Machine-learning estimates, not calculations

Crystal  Functional  Remark  Ideal work of separation (W<sub>sep</sub>) [J m⁻²]
Li(100) grown on V(100)  surrogate r2SCAN+rVV10  -  1.68
Pmmn Cu3Sn(001) on P2/c ZnWO4(110)  surrogate r2SCAN+rVV10  this method failed a lab check: work of separation  0.94
CaMg<sub>2</sub>N<sub>2</sub>(0001) grown on SrS(100)  surrogate r2SCAN+rVV10  -  0.56
BaNiF<sub>6</sub>(11-20) grown on RbNdS<sub>2</sub>(10-14)  surrogate r2SCAN+rVV10  -  1.03